Estimates from a network trained on simulations for materials that may not exist

[ML-r2SCANh] orthorhombic barium yttrium oxide BaY2O4 [#62]: ε(0) = 17.5
[ML-r2SCAN] monoclinic LiTbP4O12 [#15]: ε(0) = 6.13